Surrogate-model predictions

When cubic Fe(110) on a monoclinic Ni₃Sn₄(001) substrate is calculated with ML-predicted r2SCAN+rVV10, the work of separation is 3.26 J/m².
When Im-3m Fe(110) on Fd-3m Ge(110) is calculated with ML-predicted r2SCAN+rVV10 (remark: this method failed a lab check: work of separation), the work of separation is 3.1 J/m².
We ran ML-predicted r2SCAN+rVV10 on Sc(0001) deposited on SrO-terminated SrTiO₃(001) (remark: this method failed a lab check: a work of adhesion's change between two substrates) and found that its work of separation is 1.67 J/m².
When tetragonal TeO₂(100) on a tetragonal NbBO₄(110) substrate is calculated with ML-predicted r2SCAN+rVV10, the work of separation is 0.19 J/m².
When tetragonal TiAl₃(001) on a tetragonal ZrGeO₄(001) substrate is calculated with ML-predicted r2SCAN+rVV10 (remark: this method failed a lab check: work of separation), the work of separation is 1.66 J/m².
We ran ML-predicted r2SCAN+rVV10 on monoclinic ZrTe₃(001) on a cubic Ir(110) substrate and found that its work of separation is 2.21 J/m².
We ran ML-predicted r2SCAN+rVV10 on TaN(10-10) (P-6m2) on an orthorhombic Rb₂P₃(111) substrate (remark: this method failed a lab check: work of separation) and found that its work of separation is 0.74 J/m².
We ran ML-predicted r2SCAN+rVV10 on AgMg(110) deposited on ZrSi₂(001) (remark: this method has passed no lab check, and failed one on pairs that react) and found that its work of separation is 1.85 J/m².
We ran ML-predicted r2SCAN+rVV10 on rhombohedral LaAlO₃(01-12) on a tetragonal WO₃(001) substrate and found that its work of separation is 2.28 J/m².
We ran ML-predicted r2SCAN+rVV10 on tetragonal Sn(110) on a cubic Ra(110) substrate and found that its work of separation is 1.57 J/m².
When cubic Mo₃Ga(111) on a tetragonal Ti₂N(110) substrate is calculated with ML-predicted r2SCAN+rVV10, the work of separation is 4.78 J/m².
When cubic VIr₃(110) on a cubic Au(100) substrate is calculated with ML-predicted r2SCAN+rVV10, the work of separation is 3.64 J/m².